# Learned estimates of DFT results for materials that may not exist (not simulated directly)

We ran ML-r2SCAN with HSE06 band edges on interstitial H in SrSc2(SeO3)4 (P-1) (in the growth that favours it most) (remark: further charges may be stable) and found that its formation energy with Fermi level in mid gap is 1.1 eV.

When Sb on the Bi site (Sb_{Bi}) in Bi1 Li7 Se2 (P63/mmc) (in the growth that favours it most) is calculated with ML-r2SCAN+rVV10 with HSE06 band edges (remark: further charges may be stable), the formation energy with Fermi level in mid gap is -0.2 eV.

When an interstitial H atom (H_{i}) in Cl1 S1 Sr1 (Immm) is calculated with an ML model of the study of a defect (r2SCAN+rVV10, against HSE06's band edges) (remark: further charges may be stable), the defect's formation energy in mid-gap, under the growth that favours it is 1.5 eV.

We ran ML-r2SCAN with HSE06 band edges on Sb on Lu's site in LuSbO4 (C2/c) (in the growth that favours it most) (remark: further charges may be stable) and found that its formation energy with Fermi level in mid gap is 0.2 eV.

We ran an ML model of the study of a defect (r2SCAN, against HSE06's band edges, with one trapped carrier's self-interaction removed) on a Cs vacancy (V_{Cs}) in Cl1 Cs1 (Cmcm) (remark: further charges may be stable) and found that its defect's formation energy in mid-gap, under the growth that favours it is -0.1 eV.

When Ge on As's site in As2Se3 (P21/c) is calculated with an ML model of the study of a defect (r2SCAN+rVV10, against HSE06's band edges, with one trapped carrier's self-interaction removed) (remark: further charges may be stable), the defect's formation energy in mid-gap, under the growth that favours it is 0.7 eV.

We ran ML-r2SCAN+rVV10 with HSE06 band edges on Ag on the Zn site (Ag_{Zn}) in Se1 Te1 Zn2 (P3m1) (in the growth that favours it most) (remark: further charges may be stable) and found that its formation energy with Fermi level in mid gap is 0.1 eV.

We ran ML-r2SCAN+rVV10 with HSE06 band edges on Sc on the Sn site (Sc_{Sn}) in Ag2 Se1 Sn1 Te2 (Cmc21) (in the growth that favours it most) (remark: further charges may be stable) and found that its formation energy with Fermi level in mid gap is 1.1 eV.

When an interstitial H atom (H_{i}) in O1 Se1 Zr1 (P213) is calculated with an ML model of the study of a defect (r2SCAN, against HSE06's band edges) (remark: further charges may be stable), the defect's formation energy in mid-gap, under the growth that favours it is 1.7 eV.

We ran ML-r2SCAN+rVV10 with HSE06 band edges on Se on the P site (Se_{P}) in In1 P1 (F-43m) (in the growth that favours it most) (remark: further charges may be stable) and found that its formation energy with Fermi level in mid gap is -0.1 eV.

We ran ML-r2SCAN with HSE06 band edges on P on the Se site (P_{Se}) in Na1 O6 Sc1 Se2 (Pnma) (in the growth that favours it most) (remark: further charges may be stable) and found that its formation energy with Fermi level in mid gap is 1.8 eV.

When interstitial O in La5Mo2O12 (P1) (in the growth that favours it most) is calculated with ML-r2SCAN with HSE06 band edges (remark: further charges may be stable), the formation energy with Fermi level in mid gap is 0.7 eV.

When interstitial Be in Cs3GeSe3 (C2/m) is calculated with an ML model of the study of a defect (r2SCAN+rVV10, against HSE06's band edges) (remark: further charges may be stable), the defect's formation energy in mid-gap, under the growth that favours it is 2.1 eV.

We ran ML-r2SCAN with HSE06 band edges on F on O's site in C18H14ClNO2 (P21) (in the growth that favours it most) (remark: further charges may be stable) and found that its formation energy with Fermi level in mid gap is 1.6 eV.

When K on the Ba site (K_{Ba}) in Ba2 Bi2 O5 (P21/c) (in the growth that favours it most) is calculated with ML-r2SCAN with HSE06 band edges (remark: further charges may be stable), the formation energy with Fermi level in mid gap is 0.0 eV.

When interstitial Co in Y2TiO5 (Pnma) is calculated with an ML model of the study of a defect (r2SCAN, against HSE06's band edges) (remark: further charges may be stable), the defect's formation energy in mid-gap, under the growth that favours it is 1.6 eV.

We ran ML-r2SCAN with HSE06 band edges on B on the Mg site (B_{Mg}) in Mg2 N3 Nb1 (C2/c) (in the growth that favours it most) (remark: further charges may be stable) and found that its formation energy with Fermi level in mid gap is 1.2 eV.

When S on the F site (S_{F}) in F3 K1 Mg1 (Pm-3m) (in the growth that favours it most) is calculated with ML-r2SCAN with HSE06 band edges (remark: further charges may be stable), the formation energy with Fermi level in mid gap is 3.5 eV.

We ran ML-r2SCAN with HSE06 band edges on Ga on Cu's site in CuGa2AsSe2 (I-4m2) (in the growth that favours it most) (remark: further charges may be stable) and found that its formation energy with Fermi level in mid gap is 0.7 eV.

When Lu on the Tl site (Lu_{Tl}) in Nb12 O33 Ta1 Tl1 (Pmmm) (in the growth that favours it most) is calculated with ML-r2SCAN with HSE06 band edges (remark: further charges may be stable), the formation energy with Fermi level in mid gap is -0.3 eV.

We ran an ML model of the study of a defect (r2SCAN+rVV10, against HSE06's band edges) on Er on the Cd site (Er_{Cd}) in Cd3 Te4 Zn1 (I-42m) (remark: further charges may be stable) and found that its defect's formation energy in mid-gap, under the growth that favours it is 1.0 eV.

We ran ML-r2SCAN with HSE06 band edges on interstitial Sn (Sn_{i}) in S2 Sn1 (I-42d) (in the growth that favours it most) (remark: further charges may be stable) and found that its formation energy with Fermi level in mid gap is 1.1 eV.

We ran ML-r2SCAN+rVV10 with HSE06 band edges on N on the O site (N_{O}) in O1 Pb1 (P4/nmm) (in the growth that favours it most) (remark: further charges may be stable) and found that its formation energy with Fermi level in mid gap is 2.6 eV.

When Li on the Sr site (Li_{Sr}) in Ca1 P2 Sr2 (Ibam) (in the growth that favours it most) is calculated with ML-r2SCAN+rVV10 with HSE06 band edges (remark: further charges may be stable), the formation energy with Fermi level in mid gap is 0.9 eV.